Estimated by a model fitted to DFT

Crystal, Symmetry, System, Theory, Remark, Result
bromellite (BeO), -, pair made of a substitutional Zn impurity at the Be site and the Cu interstitial (Zn_{Be}–Cu_{i}), ML-estimated HSE06, -, binding energy Eb (> 0 is attractive) for (Zn_{Be}-Cu_{i})^-3 formed from Zn_{Be}^-2 + Cu_{i}^-1 0.38 eV
HfO2, "Pca21, No. 29", pair made of a substitutional Ta impurity at the Hf site and a substitutional Ti impurity at the Hf site (Ta_{Hf}–Ti_{Hf}), surrogate HSE06, -, binding energy Eb (> 0 is attractive) for (Ta_{Hf}-Ti_{Hf})^+1 formed from Ta_{Hf}^+1 + Ti_{Hf}^0 0.15 eV
cubic scandia, #206, N substituting for O neighboring Na substituting for Sc, ML-predicted HSE06, -, binding energy Eb (> 0 is attractive) for neutral defects 3.25 eV
CuAu-I ordered InGaAs2, -, "pair made of a substitutional Cu impurity at the In site and a substitutional Y impurity at the Ga site (Cu_{In}–Y_{Ga}), compositionally ordered alloy", estimated HSE06, -, binding energy Eb (> 0 is attractive) for (Cu_{In}-Y_{Ga})^0 formed from Cu_{In}^0 + Y_{Ga}^0 0.25 eV
hexagonal La2O3, -, pair made of a substitutional Ge impurity at the La site and a substitutional Te impurity at the O site (Ge_{La}–Te_{O}), ML-estimated HSE06, shallow levels aren't counted, (+5/+3) defect level above the top of the valence band 1.12 eV
α-quartz GeO2, "P3121, No. 152", "interstitial Se diffusion, charge state -2", estimated r2SCAN, -, migration barrier 0.61 eV
GaN, -, pair made of a substitutional Si impurity at the Ga site and the Mn interstitial (Si_{Ga}–Mn_{i}), estimated HSE06, -, binding energy Eb (> 0 is attractive) for (Si_{Ga}-Mn_{i})^+1 formed from Si_{Ga}^+1 + Mn_{i}^0 0.14 eV
C, "Fd-3m, No. 227", pair made of a substitutional Sn impurity and the Cu interstitial (Sn_{C}–Cu_{i}), ML-estimated HSE06, -, binding energy Eb (> 0 is attractive) for (Sn_{C}-Cu_{i})^-1 formed from Sn_{C}^0 + Cu_{i}^-1 0.58 eV
BN, "F-43m, No. 216", pair made of a B-on-N antisite and the Mn interstitial (B_{N}–Mn_{i}), surrogate HSE06, shallow levels aren't counted, (+1/0) defect level above the top of the valence band 3.3 eV
β-Si3N4, "P63/m, No. 176", pair made of a substitutional La impurity at the Si site and a substitutional O impurity at the N site (La_{Si}–O_{N}), ML-predicted HSE06, -, binding energy Eb (> 0 is attractive) for neutral defects 5.03 eV
4H-SiC, -, pair made of a substitutional Cl impurity at the C site and the Cr interstitial (Cl_{C}–Cr_{i}), estimated HSE06, -, binding energy Eb (> 0 is attractive) for (Cl_{C}-Cr_{i})^+4 formed from Cl_{C}^+3 + Cr_{i}^+1 -1.4 eV
Ge, -, pair made of a substitutional Pt impurity and a substitutional Si impurity (Pt_{Ge}–Si_{Ge}), surrogate HSE06, -, binding energy Eb (> 0 is attractive) for (Pt_{Ge}-Si_{Ge})^-1 formed from Pt_{Ge}^-1 + Si_{Ge}^0 0 eV
ZnO, -, pair made of a substitutional Ga impurity at the O site and a substitutional Li impurity at the Zn site (Ga_{O}–Li_{Zn}), estimated HSE06, -, binding energy Eb (> 0 is attractive) for (Ga_{O}-Li_{Zn})^+2 formed from Ga_{O}^+3 + Li_{Zn}^-1 2.55 eV
fluorite CaF2, -, pair made of a substitutional Hf impurity at the Ca site and a substitutional Mn impurity at the Ca site (Hf_{Ca}–Mn_{Ca}), ML-HSE06, shallow levels aren't counted, (+4/+3) defect level above the top of the valence band 0.88 eV
ZrSiO4, "I41/amd, No. 141", pair made of a substitutional La impurity at the Si site and a Zr vacancy defect (La_{Si}–Vac_{Zr}), ML-predicted HSE06, shallow levels aren't counted, (-4/-5) defect level above the top of the valence band 3.15 eV
monoclinic ZrO2, P21/c, Ca on Zr's site next to interstitial Be, surrogate HSE06, -, binding energy Eb (> 0 is attractive) for Fermi level at the host's own trapped hole's level 0.41 eV
HfZrO4, "Pc, No. 7", "pair made of a substitutional Zn impurity at the Hf site and an O vacancy defect (Zn_{Hf}–Vac_{O}), compositionally ordered alloy", ML-estimated HSE06, -, "binding energy Eb (> 0 is attractive) for n-type limit, EF = Ec 0.56 eV"
β-Ga2O3, "C2/m, No. 12", "interstitial Pt diffusion, charge state +4", ML-estimated r2SCAN, -, migration barrier 1.38 eV
α-quartz SiO2, "P3221, No. 154", pair made of a substitutional As impurity at the Si site and a substitutional Y impurity at the Si site (As_{Si}–Y_{Si}), estimated HSE06, shallow levels aren't counted, (0/-2) defect level above the top of the valence band 5.35 eV
2H-MoS2, P63/mmc, Al on Mo's site next to Zn on Mo's site, ML-predicted HSE06, -, binding energy Eb (> 0 is attractive) for (Al_{Mo}-Zn_{Mo})^-2 formed from Al_{Mo}^-1 + Zn_{Mo}^-1 0.42 eV
C-type Y2O3, -, pair made of a substitutional Al impurity at the Y site and a substitutional La impurity at the Y site (Al_{Y}–La_{Y}), ML-estimated HSE06, shallow levels aren't counted, (0/-1) defect level above the top of the valence band 5.34 eV
Al2O3, R-3c, "Mn migration by the interstitial mechanism, corundum, charge 0", ML-estimated HSE06, -, migration barrier 2.4 eV
HfSiO4, "I41/amd, No. 141", pair made of a substitutional Cd impurity at the Hf site and a substitutional Y impurity at the Hf site (Cd_{Hf}–Y_{Hf}), estimated HSE06, shallow levels aren't counted, (-1/-2) defect level above the top of the valence band 1.23 eV
AlN, P63mc, "He migration by the interstitial mechanism, wurtzite, charge +2", ML-HSE06, -, migration barrier 1.73 eV
bixbyite In2O3, "Ia-3, No. 206", "interstitial He diffusion, charge state +2", ML-predicted HSE06, -, migration barrier 1.2 eV
bulk 2H-WS2, "P63/mmc, No. 194", "interstitial Pd diffusion, charge state +2", ML-predicted HSE06, -, migration barrier 0.95 eV
tetragonal SrTiO3, "I4/mcm, No. 140", "migration of the P_{O}–Vac_{O} pair, charge state -1", estimated r2SCAN, -, migration barrier 2.5 eV
InGaZnO4, P2/m, "Ge on Zn's site next to Sn on Ga's site, an ordered alloy", surrogate HSE06, -, binding energy Eb (> 0 is attractive) for (Ge_{Zn}-Sn_{Ga})^+3 formed from Ge_{Zn}^+2 + Sn_{Ga}^+1 -0.7 eV
rhombohedral LaAlO3, "R-3c, No. 167", pair made of an O-on-La antisite and a substitutional P impurity at the La site (O_{La}–P_{La}), ML-predicted HSE06, shallow levels aren't counted, (+5/+4) defect level above the top of the valence band 0.51 eV